Estimates for ideal, clean interfaces

compound & functional & interfacial work of separation [J m⁻²] \\
\hline
Fm3̄m Li₂Te(110)/P2/c Lu₂WO₆(001) & ML-predicted r2SCAN+rVV10 & 0.8 \\